Task: estimate the ML-r2SCAN result for Y3Pt4Ga4 [C222].
Answer: resistivity–mean free path product (ρλ) 20 ×10⁻¹⁶ Ω m²